Estimates, from a fitted model

Columns: ML-estimated band gap [eV]; ML-estimated melting point [K]; ML-estimated Debye characteristic temperature [K]
CsGa5S6: 2.94 1265 228
Pr4S3O10F6: 6.70 1233 349
Mg0.7Ca0.3S (space group Fm-3m): 4.72 1992 483
Li0.95NbBr0.05O3 (space group R3c): 3.68 1452 521
Fe5Se5Br: 0.87 1133 194
CsEuSnS4: 1.71 1153 172
Ga1.4Cu0.6S2.8: 1.71 1234 301
La0.6Fe0.4RhO3: 1.10 1682 405
CaIn2Se4: 2.16 1217 200
Ni2O10RbTa3: 3.00 2067 407
ZnAl1.4Ga0.6O4: 5.80 2048 677
RbNb0.79Ta0.21O3: 3.42 1441 342
KNdO2: 5.07 2120 370
C8H6Br2Cl2CuN3.4Si0.6: 2.36 535 217
Co8.3Zn0.7S8: 0.47 1369 394
K6Ta3.1Nb0.9S22: 1.95 957 198
K2ErGaTe4: 1.61 1175 156
Zn0.95Co0.05Ga2S4: 3.34 1506 334
RbAg5Te3: 0.61 1039 136
Rb2SnTe3: 1.27 849 120
Rb2Ba3As4O14: 4.72 1313 289
Al3Ga2Ge7Sb3Te16: 0.75 851 193
In0.9Ga0.1P0.556Sb0.444: 0.58 978 247
MgTi2(VO5)2: 2.56 1552 557
InS0.4Se0.6: 1.48 1065 183
K4EuI6: 3.19 893 129
Cd0.3Zn0.7Se: 2.29 1507 238
Sr3Ta2Se9: 1.35 1373 177
Si0.8Br0.2: 1.32 1081 358
La3Mo(BrO2)3: 3.12 1581 276
K2Sr3(TeO3)4: 3.91 1157 246
MgAl4Cd4Se11: 2.68 1318 214